Estimated by a model fitted to DFT

Compound; Functional; Remark; Interfacial work of separation [J/m^2]
Y2C (10-14) [R-3m]/Ca2Ga2O5 (110) [Ima2] junction; ML-r2SCAN+rVV10; this method failed a lab check: work of separation; 2
Nb3Te (111) [Pm-3n]/SrF2 (111) [Fm-3m] junction; ML-r2SCAN+rVV10; this method failed a lab check: work of separation; 1.3